Bi3Mn2ErTeS7 in P4mm, No. 99, (210) surface plane
functional: ML-r²SCAN+rVV10
surface energy: 0.57 J/m2

ordered Sn0.125Ge0.875P2 in P-1, No. 2, germanium interstitial
functional: ML-DFT-HSE06
remark: further charges may be stable
transition level above valence band (+1/0): 0.86 eV

Nb5P3 in Pnma, No. 62, (010) surface plane
functional: ML-DFT-r2SCAN
work function: 4.20 eV

CdGa4As4Se in R3m, Ag on Cd's site
functional: ML-DFT-HSE06
remark: further charges may be stable
transition level above valence band (+1/0): 0.01 eV